{"compound": "amorphous Si23Sb9Te68", "method": "ML-HSE06", "remark": "a learned potential made the glass", "predicted gap without tail states [eV]": 1.63}
{"compound": "a-Mg₁₇.₂Ge₁₂.₃Al₁₁.₅O₅₉", "method": "ML-r2SCAN", "remark": "a learned potential made the glass", "predicted gap with tail states [eV]": 3.63}
{"compound": "amorphous Ge30Si12Se41Te17", "method": "ML-HSE06", "remark": "a learned potential made the glass", "predicted gap without tail states [eV]": 1.86}
{"compound": "a-GeSiSbTe (atomic ratio Ge:Si:Sb:Te = 7:6:37:50)", "method": "ML-HSE06", "remark": "a learned potential made the glass", "predicted gap without tail states [eV]": 1.28}
{"compound": "a-Mg₁₉.₁Al₁₇Si₆.₄O₅₇.₄", "method": "ML-r2SCAN", "remark": "a learned potential made the glass", "predicted gap with tail states [eV]": 3.89}
{"compound": "a-GaSiSeS (atomic ratio Ga:Si:Se:S = 12:28:46:14)", "method": "ML-r2SCAN+D3", "remark": "a learned potential made the glass", "predicted gap without tail states [eV]": 2.19}
{"compound": "amorphous Si17As5Se54Te24", "method": "ML-HSE06", "remark": "a learned potential made the glass", "predicted gap without tail states [eV]": 2.03}
{"compound": "a-Si₂₈.₁Al₆.₄Ti₃O₄₃.₇N₁₈.₇", "method": "ML-r2SCAN", "remark": "a learned potential made the glass", "predicted gap with tail states [eV]": 2.18}
{"compound": "amorphous La66As34 oxynitride with 25% N", "method": "ML-HSE06", "remark": "a learned potential made the glass", "predicted gap with tail states [eV]": 3.76}
{"compound": "a-Mg₂₂.₁Si₁₃.₇La₅.₈O₅₈.₃", "method": "ML-HSE06", "remark": "a learned potential made the glass", "predicted gap with tail states [eV]": 5.36}
{"compound": "a-Al₃₃Si₈.₆La₁.₃O₃₄.₃N₂₂.₉", "method": "ML-HSE06", "remark": "a learned potential made the glass", "predicted gap with tail states [eV]": 4.03}
{"compound": "amorphous Ge40As7Si20Se23S10", "method": "ML-HSE06", "remark": "a learned potential made the glass", "predicted gap without tail states [eV]": 1.75}
{"compound": "a-Si₂₁.₇Mg₅.₈Sc₅.₄Ti₃.₃O₆₃.₈", "method": "ML-HSE06", "remark": "a learned potential made the glass", "predicted gap with tail states [eV]": 4.74}
{"compound": "amorphous Si78Al13Y9 oxynitride with 26% N", "method": "ML-HSE06", "remark": "a learned potential made the glass", "predicted gap with tail states [eV]": 4.72}
{"compound": "amorphous Se68La20Ti12 oxide", "method": "ML-HSE06", "remark": "a learned potential made the glass", "predicted gap with tail states [eV]": 4.29}
{"compound": "a-Al₃₂.₆₈Si₅.₄₅La₀.₇₈O₆₁.₀₉", "method": "ML-HSE06", "remark": "a learned potential made the glass", "predicted gap with tail states [eV]": 5.37}
{"compound": "a-AsSbTeS (atomic ratio As:Sb:Te:S = 6:15:62:17)", "method": "ML-HSE06", "remark": "a learned potential made the glass", "predicted gap without tail states [eV]": 1.27}
{"compound": "amorphous Ta58Sb42 oxide", "method": "ML-r2SCAN", "remark": "a learned potential made the glass", "predicted gap with tail states [eV]": 3.27}
{"compound": "a-GaAsSbS (atomic ratio Ga:As:Sb:S = 18:3:10:69)", "method": "ML-HSE06", "remark": "a learned potential made the glass", "predicted gap without tail states [eV]": 2.13}
{"compound": "a-Mg₁₈.₂Si₁₅.₈Sc₆.₅O₅₉.₅", "method": "ML-HSE06", "remark": "a learned potential made the glass", "predicted gap with tail states [eV]": 5.48}
{"compound": "a-GaAsSe (atomic ratio Ga:As:Se = 12:35:53)", "method": "ML-r2SCAN+D3", "remark": "a learned potential made the glass", "predicted gap without tail states [eV]": 1.59}
{"compound": "amorphous Si51Ta40Y9 oxide", "method": "ML-r2SCAN", "remark": "a learned potential made the glass", "predicted gap with tail states [eV]": 3.96}
{"compound": "a-Y₂₂.₆Si₁₅.₇O₅₄.₃N₇.₄", "method": "ML-HSE06", "remark": "a learned potential made the glass", "predicted gap with tail states [eV]": 4.73}
{"compound": "a-Si₂₈.₅Sr₁₀.₆O₄₇.₅N₁₃.₄", "method": "ML-r2SCAN", "remark": "a learned potential made the glass", "predicted gap with tail states [eV]": 3.50}